# Predictions of a model fitted to DFT for possibly hypothetical materials (not simulated directly)

[ML-r2SCAN] K2AlF5 (space group P4/mmm) (remark: without LO-TO splitting): highest Γ-point phonon frequency = 667 cm^-1
[ML-r2SCAN] AuSn2 (space group I4/mcm) (remark: without LO-TO splitting): highest Γ-point phonon frequency = 137 cm^-1